Approximate values from a learned model for possibly hypothetical materials (not calculations).

compound	space group	system	theory	defect formation energy [eV]
Ti4AlSi7	P-1	neutral Si vacancy, Si-rich	ML-r2SCAN	1.02